Machine-learning estimates, not calculations

crystal & functional & remark & W$_{sep}$ [J/m^2] \\
\hline
film of cubic PdAs$_{2}$ (100) on hexagonal AlB$_{2}$ (10$\bar{1}$2) & ML-predicted r2SCAN+rVV10 & - & 2.1 \\
film of tetragonal Pd$_{4}$S (110) on cubic TiRe (110) & ML-predicted r2SCAN+rVV10 & - & 4.9 \\
film of orthorhombic ZrGe$_{2}$ (010) on rhombohedral LaAlO$_{3}$ (0001) & ML-predicted r2SCAN+rVV10 & this method failed a lab check: work of separation & 1.1 \\
film of cubic YIr$_{2}$ (110) on cubic ThTe (110) & ML-predicted r2SCAN+rVV10 & - & 3.8 \\
film of hexagonal MoSe$_{2}$ (0001) on rhombohedral CuAlO$_{2}$ (11$\bar{2}$0) & ML-predicted r2SCAN+rVV10 & - & 0.5 \\
film of tetragonal Sn (101) on cubic LaH$_{2}$ (110) & ML-predicted r2SCAN+rVV10 & - & 1.3 \\
Pm-3n Nb3Au(110) on Cmc21 Gd3GaO6(110) & ML-predicted r2SCAN+rVV10 & this method failed a lab check: work of separation & 2.8 \\
R-3c LaCuO3(01-12) on Pm-3m CsPbBr3(100) & ML-predicted r2SCAN+rVV10 & this method failed a lab check: work of separation & 0.8 \\
film of orthorhombic PtSi (100) on monoclinic Co$_{2}$Al$_{9}$ (011) & ML-predicted r2SCAN+rVV10 & - & 3.4 \\
Pm-3m Pd3Sn(110) on C2/m TiO(201) & ML-predicted r2SCAN+rVV10 & - & 3 \\
Rh (111)–MgAl$_{2}$O$_{4}$ (001) interface & ML-predicted r2SCAN+rVV10 & this method failed a lab check: a work of adhesion's change between two substrates & 1.1 \\
film of monoclinic Nb$_{2}$Se$_{3}$ (10$\bar{1}$) on trigonal Zr$_{5}$Te$_{6}$ (11$\bar{2}$0) & ML-predicted r2SCAN+rVV10 & - & 0.9 \\
film of tetragonal CrO$_{2}$ (110) on rhombohedral RbSmS$_{2}$ (10$\bar{1}$4) & ML-predicted r2SCAN+rVV10 & this method failed a lab check: work of separation & 1 \\
film of hexagonal Pd$_{2}$Ge (10$\bar{1}$0) on hexagonal Zr$_{3}$Al$_{3}$C$_{5}$ (0001) & ML-predicted r2SCAN+rVV10 & - & 3 \\
I-42d MgGeP2(110) on P212121 GeF2(100) & ML-predicted r2SCAN+rVV10 & - & 0.7 \\
Ce (111)–Al-terminated Nb$_{2}$AlC (0001) interface & ML-predicted r2SCAN+rVV10 & this method has passed no lab check, and failed one on pairs that react & 2.8 \\
K (110)–Ta$_{2}$C (01$\bar{1}$2) interface & ML-predicted r2SCAN+rVV10 & this method has passed no lab check, and failed one on pairs that react & 1.1 \\
I-42d MgSiAs2(001) on C2/m BiSe2(100) & ML-predicted r2SCAN+rVV10 & - & 1.2 \\
film of cubic LaMg$_{3}$ (111) on cubic LuS (100) & ML-predicted r2SCAN+rVV10 & - & 1.3 \\
Cmcm ZrSi(001) on P63mc GaN(11-20) & ML-predicted r2SCAN+rVV10 & this method failed a lab check: work of separation & 2.1 \\
film of hexagonal VB$_{2}$ (10$\bar{1}$2) on cubic C (111) & ML-predicted r2SCAN+rVV10 & this method failed a lab check: work of separation & 5.3 \\
film of orthorhombic PbBr$_{2}$ (001) on rhombohedral GaF$_{3}$ (01$\bar{1}$2) & ML-predicted r2SCAN+rVV10 & - & 0.3 \\
film of cubic Pd (100) on trigonal MgO$_{2}$H$_{2}$ (0001) & ML-predicted r2SCAN+rVV10 & this method failed a lab check: work of separation & 0.6 \\
film of cubic Ir (110) on cubic LaNi$_{2}$ (110) & ML-predicted r2SCAN+rVV10 & - & 4.5 \\